These calculated values have been blurred a little, so none is exact

With approximate HSE06, we obtain for the P–vacancy pair (E center) (V_Si–P_Si) in elemental silicon an E_bind for (P_Si–V_Si)⁰ formed from P_Si¹⁺ + V_Si¹⁻ (isolated defects minus complex) of 1.4 eV.